Predictions of a model fitted to DFT (not simulated directly)

When the (100) facet of Zr2Rh5Si3 (zirconium rhodium silicide) (space group Cmc2_1) is calculated with ML-RPBE, the ΔE_C (RPBE) is 2.2 eV.